According to ML-r²SCAN+rVV10, a PrCd (100)/FeAs<sub>2</sub> (101) junction (remark: this method failed a lab check) has a work of separation of 3.1 J/m².
At the ML-r²SCAN+rVV10 with HSE06 band edges level, BaMg<sub>2</sub>As<sub>2</sub> (0001) with a Mg<sub>2</sub>SiO<sub>4</sub> (010) overlayer shows a valence offset (film less substrate) of -3.8 eV.
According to ML-r²SCAN+rVV10, SbPtTiO<sub>6</sub> (Pna2<sub>1</sub>) has a formation energy of -1.8 eV per atom.
At the ML-r²SCAN+rVV10 level, Pnma NiGe(101) on P4/mmm TaRu(101) (remark: this method failed a lab check) shows a work of separation of 3.8 J/m².
At the ML-PBEsol + spin-orbit coupling level, La<sub>3</sub>Te<sub>2</sub>S (P-3m1) shows a phonon-limited resistivity at 300 K of 38 μΩ cm.
At the ML-r²SCAN level, a neutral selenium-site vacancy in PtGeSe (Pca2<sub>1</sub>) (Se-rich) shows a formation energy of 3.2 eV.
At the ML-r²SCAN level, non-crystalline Zn<sub>0.38</sub>Ni<sub>0.34</sub>Ti<sub>0.28</sub> (remark: a learned potential made the glass) shows a density of 7.1 g/cm³.
According to ML-r²SCAN+rVV10, Rb<sub>2</sub>B<sub>2</sub>S<sub>6</sub> (R32) has a hole mass of 1.9 m_e.
According to ML-r²SCAN, Ag<sub>2</sub>CdSiSe<sub>2</sub>S<sub>2</sub> (C2) has an electronic permittivity by r2SCAN of 6.4.
At the ML-HSE06 + spin-orbit coupling level, the In<sub>0.625</sub>Ga<sub>0.375</sub>As<sub>0.6875</sub>P<sub>0.3125</sub>–Al<sub>0.9375</sub>In<sub>0.0625</sub>As heterointerface, (001) orientation, at the in-plane lattice constant of GaSb (remark: this method failed a lab check) shows a hole barrier from the first layer into the second of 0.2 eV.
According to ML-r²SCAN+rVV10 with HSE06 band edges, Ta (110) on wurtzite-type ZnO (11−20) has an electron barrier of -0.3 eV.
According to ML-r²SCAN, a neutral strontium-site vacancy in SrAl<sub>4</sub>O<sub>7</sub> (Pmn2<sub>1</sub>) (Sr-rich) has a formation energy of 11.2 eV.